Surrogate-model predictions

- C (space group Fd-3m), F on C's site next to interstitial Fe: surrogate HSE06 binding energy E_b for F_C⁺¹ + Fe_i⁺¹ ⇌ (F_C-Fe_i)⁺² (> 0 is attractive) 1.77 eV
- monoclinic HfO2 (space group P21/c), Ca on Hf's site next to interstitial C: surrogate HSE06 binding energy E_b for Ca_Hf⁻² + C_i⁺⁴ ⇌ (Ca_Hf-C_i)⁺² (> 0 is attractive) 2.74 eV
- anatase (titanium dioxide), substitutional silicon impurity at the oxygen site next to a substitutional chlorine impurity at the oxygen site: ML-estimated HSE06 (remark: shallow levels aren't counted) (+3/+1) defect level above the top of the valence band 2.87 eV
- θ-aluminum oxide, interstitial tantalum diffusion, q=+5: surrogate HSE06 migration barrier 2.38 eV
- 4H-silicon carbide, substitutional chlorine impurity at the carbon site next to a substitutional chlorine impurity at the carbon site: ML-estimated HSE06 (remark: shallow levels aren't counted) (-1/-2) defect level above the top of the valence band 3.11 eV
- bixbyite indium(III) oxide, substitutional silicon impurity at the indium site next to a substitutional molybdenum impurity at the indium site: surrogate HSE06 (remark: shallow levels aren't counted) (+4/+3) defect level above the top of the valence band 1.52 eV
- zinc-blende InP (space group F-43m), Re on In's site next to Ti on In's site: ML-HSE06 (remark: shallow levels aren't counted) (+2/+1) defect level above the top of the valence band 0.64 eV
- alpha-quartz SiO2 (space group P3221), Cd on Si's site next to a vacancy of O: ML-estimated HSE06 (remark: shallow levels aren't counted) (0/-1) defect level above the top of the valence band 4.06 eV